Properties predicted by machine learning for possibly hypothetical materials (not simulated directly):

We ran ML-r2SCAN+rVV10 with HSE06 band edges on V_Ga in gallium antimonide in P6₃mc, no. 186 (in the growth environment that most promotes this defect) (remark: further charges may be stable) and found that its formation energy with Fermi level in mid gap is 1.4 eV. We ran ML-r2SCAN with HSE06 band edges on V_Sr in AgBiO₆Sr₃ in R3̄c, no. 167 (in the growth environment that most promotes this defect) (remark: further charges may be stable) and found that its formation energy with Fermi level in mid gap is 2.1 eV. We ran an ML model of the study of a defect (r2SCAN, against HSE06's band edges) on Hᵢ in Mg₂O₃Sr in Immm, no. 71 (remark: further charges may be stable) and found that its defect's formation energy in mid-gap, under the growth that favours it is 1.3 eV. When F_Te in Cs₂Te₃U in C2/m, no. 12 (in the growth environment that most promotes this defect) is calculated with ML-r2SCAN+rVV10 with HSE06 band edges (remark: further charges may be stable), the formation energy with Fermi level in mid gap is 0.9 eV. We ran ML-r2SCAN with HSE06 band edges on Zn_Sn in inverse spinel zinc orthostannate in P4₃22, no. 95 (in the growth environment that most promotes this defect) (remark: further charges may be stable) and found that its formation energy with Fermi level in mid gap is 2.6 eV. When substitutional Ho on the Ag site in AgCd2InSe4 in I-42m (defect formation energy minimized over growth conditions) is calculated with ML-r2SCAN+rVV10 with HSE06 band edges (remark: further charges may be stable), the formation energy with Fermi level in mid gap is 1.3 eV. We ran an ML model of the study of a defect (r2SCAN, against HSE06's band edges, with one trapped carrier's self-interaction removed) on Naᵢ in N₂NaTa in Pna2₁, no. 33 (remark: further charges may be stable) and found that its defect's formation energy in mid-gap, under the growth that favours it is 0.2 eV. We ran ML-r2SCAN with HSE06 band edges on V_Ag in Ag₂CdGeS₄ in I222, no. 23 (in the growth environment that most promotes this defect) (remark: further charges may be stable) and found that its formation energy with Fermi level in mid gap is 0.0 eV. We ran ML-r2SCAN with HSE06 band edges on Ca_Sr in F₈RaSr₃ in Pm3̄m, no. 221 (in the growth environment that most promotes this defect) (remark: further charges may be stable) and found that its formation energy with Fermi level in mid gap is 0.1 eV. When Zn_Si in triclinic CaO₅Si₂ (in the growth environment that most promotes this defect) is calculated with ML-r2SCAN with HSE06 band edges (remark: further charges may be stable), the formation energy with Fermi level in mid gap is 0.4 eV. When interstitial Co in Sm2MgGeO6 in Cmc21 is calculated with an ML model of the study of a defect (r2SCAN, against HSE06's band edges) (remark: further charges may be stable), the defect's formation energy in mid-gap, under the growth that favours it is 2.6 eV. We ran ML-r2SCAN with HSE06 band edges on Li on Ca's site in Ca3Cu2Zn2As4 in P-3m1 (in the growth that favours it most) (remark: further charges may be stable) and found that its formation energy with Fermi level in mid gap is -0.4 eV. We ran ML-r2SCAN with HSE06 band edges on N_O in Ga₃NO₃ in R3̄m, no. 166 (in the growth environment that most promotes this defect) (remark: further charges may be stable) and found that its formation energy with Fermi level in mid gap is 1.7 eV. We ran an ML model of the study of a defect (r2SCAN, against HSE06's band edges) on Bᵢ in H₁₀N₆P₂S in P2₁/c, no. 14 (remark: further charges may be stable) and found that its defect's formation energy in mid-gap, under the growth that favours it is 4.2 eV. We ran ML-r2SCAN+rVV10 with HSE06 band edges on V_Cd in Cd₃HgS₄ in Pmn2₁, no. 31 (in the growth environment that most promotes this defect) (remark: further charges may be stable) and found that its formation energy with Fermi level in mid gap is 2.0 eV. When Zn on Pu's site in Ag2ZnPuS4 in I-42m (in the growth that favours it most) is calculated with ML-r2SCAN with HSE06 band edges (remark: further charges may be stable), the formation energy with Fermi level in mid gap is 1.6 eV.